| crystal | symmetry | case | functional | remark | result |
|---|---|---|---|---|---|
| Tb4MgNi | F-43m | - | ML-r2SCAN | - | plasma energy 1.38 eV |
| SbO(VO4) | C2/c | - | ML-r²SCAN+rVV10 | - | rigidity modulus 43.7 GPa |
| Ba2BrClF2 | P4mm | - | ML-r²SCAN+rVV10 | without LO-TO splitting | highest Γ-point phonon frequency 271 cm-1 |
| La3ZnScS7 | P63 | - | ML-r2SCAN | - | hole effective mass 1.11 m_e |
| amorphous SiO2/HfO2 with an oxide layer of 75% Y and 25% Ta | - | - | ML-r2SCAN | a learned potential made the glass; this method failed a lab check; the HfO2 is largely crystalline | change in threshold voltage -0.284 V |
| ScN5 (010) surface | P21/m | from the bulk band edges | ML-HSE06 | - | ionization energy 6.96 eV |
| MgTiO3 | R-3 | F on O's site, in the growth that favours it most | ML-r²SCAN with HSE06 band edges | further charges may be stable | defect formation enthalpy with the Fermi energy at midgap -0.95 eV |
| Er2Ir3Bi (105) surface | I41/amd | - | ML-r2SCAN | - | surface energy per unit area 1.14 J/m^2 |
| amorphous 60.6ZnO-33SnO2-6.4Ga2O3 (mol%) | - | - | ML-r²SCAN+rVV10 | a learned potential made the glass | formation energy -1.69 eV per atom |
| Sc2Rh4InGa | P4/mmm | - | ML-r2SCAN | - | bulk elastic modulus 173 GPa |
| amorphous Si0.5Lu0.5O0.6N0.6/GaN interface | - | - | ML-r²SCAN with hybrid band edges | a learned potential made the glass; this method failed a lab check | electron barrier height 1.81 eV |
| MgPdZnTa | Pmmm | - | ML-r2SCAN | - | ΔEf -0.25 eV per atom |
| amorphous 44ZnO-29MgO-27HfO2 (mol%) | - | - | ML-r2SCAN | a learned potential made the glass | static dielectric constant 14.4 |
| InAs/In0.6875Ga0.3125P0.3125Sb0.6875 interface, strained to In0.0625Al0.9375Sb (001) | - | - | ML-HSE06+SOC | this method failed a lab check | CBO (In0.6875Ga0.3125P0.3125Sb0.6875 relative to InAs) 0.50 eV |
| RhAuCd2 | P4/mmm | (001) surface | ML-r2SCAN | - | vacuum work function 4.28 eV |
| GaSb/In0.375Al0.3125Ga0.3125P interface, strained to InP (001) | - | - | ML-HSE06+SOC | this method failed a lab check | VBO (GaSb relative to In0.375Al0.3125Ga0.3125P) 1.21 eV |